Estimated by a model fitted to DFT

When P42/nmc HfO2(100) on P21/c SrBiO3(10-1) is calculated with ML-predicted r2SCAN+rVV10, the work of separation is 2.06 J/m².
When the NiB(111) [Cmcm]/FeB(210) [Pnma] interface is calculated with ML-predicted r2SCAN+rVV10, the work of separation is 3.8 J/m².
We ran ML-predicted r2SCAN+rVV10 on the NbRu(101) [P4/mmm]/NaH(100) [Fm-3m] interface (remark: this method failed a lab check: work of separation) and found that its work of separation is 1.21 J/m².
When the HoTe(100) [Fm-3m]/V2AlC(10-10) [P6_3/mmc] interface is calculated with ML-predicted r2SCAN+rVV10, the work of separation is 1.33 J/m².
When Cmcm CaAg(001) on Pnma LaScO3(001) is calculated with ML-predicted r2SCAN+rVV10 (remark: this method failed a lab check: work of separation), the work of separation is 1.39 J/m².
When the Cs2TeCl6(110) [Fm-3m]/Na3OCl(110) [Pm-3m] interface is calculated with ML-predicted r2SCAN+rVV10, the work of separation is 0.23 J/m².
We ran ML-predicted r2SCAN+rVV10 on the V3Ge(110) [Pm-3n]/Mo5Si3(110) [I4/mcm] interface and found that its work of separation is 5.19 J/m².
We ran ML-predicted r2SCAN+rVV10 on P4132 Ta3Al2C(110) on Pm-3m NbO(110) and found that its work of separation is 3.24 J/m².
When Pnma PtSi(011) on Pm-3m KZnF3(110) is calculated with ML-predicted r2SCAN+rVV10 (remark: this method failed a lab check: work of separation), the work of separation is 0.91 J/m².
When the KLuS2(10-14) [R-3m]/Rb2O(110) [Fm-3m] interface is calculated with ML-predicted r2SCAN+rVV10, the work of separation is 0.76 J/m².
We ran ML-predicted r2SCAN+rVV10 on the Re(0001) [P6_3/mmc]/TaP(001) [I4_1md] interface and found that its work of separation is 5.38 J/m².
When R-3c Ti2O3(0001) on Fm-3m Li2Te(111) is calculated with ML-predicted r2SCAN+rVV10 (remark: this method failed a lab check: work of separation), the work of separation is 0.41 J/m².